Task: estimate the ML-r²SCAN result for monoclinic Na$_{2}$Mg$_{6}$As$_{6}$O$_{23}$ (P2/m, #10).
Answer: crystallographic density D$_{x}$ 3.77 g/cm^3

Task: estimate the ML-HSE result for rhombohedral Ba$_{2}$V$_{3}$(AlF$_{4}$)F$_{18}$ (R3, #146).
Answer: crystallographic density D$_{x}$ 3.43 g/cm^3

Task: estimate the ML-r²SCAN result for Mn2N7Si3 (I4/mmm).
Answer: crystallographic density D$_{x}$ 3.72 g/cm^3

Task: estimate the ML-r²SCAN result for monoclinic Y$_{2}$Zr$_{6}$FeTe$_{6}$ (Pm, #6).
Answer: crystallographic density D$_{x}$ 6.69 g/cm^3

Task: estimate the ML-r²SCAN result for NiCo6Zn5 (Immm).
Answer: crystallographic density D$_{x}$ 8.80 g/cm^3

Task: estimate the ML-r²SCAN result for tetragonal CeCuGa$_{3}$ (I4mm, #107).
Answer: crystallographic density D$_{x}$ 7.44 g/cm^3

Q: What does ML-r²SCAN give for La2RuSc (Amm2)?
A: The crystallographic density D$_{x}$ is 6.44 g/cm^3.

Task: estimate the ML-r²SCAN result for trigonal MgAg$_{2}$Pd$_{5}$ (P$\bar{3}$m1, #164).
Answer: crystallographic density D$_{x}$ 10.2 g/cm^3